Machine-learning estimates, not calculations

## Cmcm CaAg(111) on Fm-3m Ir2P(100)
ML-estimated r²SCAN+rVV10 results
work of separation W_sep: 3.2 J/m²

## CsF(100) (Fm-3m) covered by HgIn(11-20) (R-3m)
ML-estimated r²SCAN+rVV10 results
remark: this method failed a lab check: work of separation
work of separation W_sep: 0.4 J/m²

## Sn(101) (I41/amd) covered by YIr2(111) (Fd-3m)
ML-estimated r²SCAN+rVV10 results
work of separation W_sep: 3.1 J/m²

## Fe(110)/CeO2(110) interface
ML-estimated r²SCAN+rVV10 results
remark: this method failed a lab check: a work of adhesion's change between two substrates
work of separation W_sep: 1.9 J/m²